a-B-Ta-Ca-Si-O (cation ratio B:Ta:Ca:Si = 50:21:15:14) / ML-r2SCAN with HSE06's shift (remark: a learned potential made the glass; this method failed a lab check) / estimated Tauc gap energy E_T 5.31 eV
interface between Ti3Rh5 and BAs (001) / ML-r2SCAN with HSE06 band edges (remark: this method failed a lab check) / n-type Schottky barrier 1.32 eV
Nb2CS2 contact to monolayer WSe2 / ML-r2SCAN+rVV10 with HSE06 band edges (remark: this method failed a lab check) / n-type Schottky barrier 1.85 eV
orthorhombic BeNa2SiTe4 in Pca2_1, #29 / ML-DFT (r2SCAN) / ΔE_f -0.60 eV per atom
HfTe3 (001) [P2_1/m] contact to KHoS2 (10-14) [R-3m] / ML-r2SCAN+rVV10 with HSE06 band edges (remark: this method failed a lab check; 4f levels left out) / n-type Schottky barrier 2.60 eV
tetragonal CdCaGe2As4 in I-4, #82, As vacancy defect / ML-r2SCAN+rVV10 with HSE06 band edges (remark: further charges may be stable) / (0/−1) CTL above the VBM 0.27 eV
Hf2Si (001) [I4/mcm] contact to AlInN2 (010) [Pmc2_1] [wurtzite (10-10)] / ML-r2SCAN+rVV10 with HSE06 band edges (remark: this method failed a lab check) / n-type Schottky barrier 0.36 eV
orthorhombic ScS2H in Cmc2_1, #36 / ML-r2SCAN+U / bulk modulus 31.3 GPa
Ga(010) on HfO2(001) (baddeleyite structure) / ML-r2SCAN+rVV10 with HSE06 band edges / n-type Schottky barrier 1.52 eV
Na5CrIr2F15 in Cm / ML-r2SCAN and HSE06 / electronic contribution to the dielectric constant 2.19
orthorhombic PtSc4C2 in Cmcm, #63, (201) slab / ML-r2SCAN+rVV10 / work function 3.52 eV
tetragonal K4TeAt2 in I4/mmm, #139, At vacancy defect, Δμ at the growth limit of lowest defect ΔH_f / ML-r2SCAN with HSE06 band edges (remark: further charges may be stable) / E_form (E_F at midgap) 0.12 eV
MnAlSiO5 in Pnnm / ML-DFT (r2SCAN) / bulk modulus 132 GPa
orthorhombic Mn2AuCa in Cmcm, #63 / ML-DFT (r2SCAN) / resistivity ρ at 300 K 40.7 micro-ohm cm
orthorhombic RhIr2Ni3Sc6 in Cmcm, #63 / ML-DFT (r2SCAN) / plasma energy ħω_p 4.13 eV
monoclinic ZnMg4K4Si2Se11 in C2, #5 / ML-DFT (r2SCAN) / shear modulus G 12.4 GPa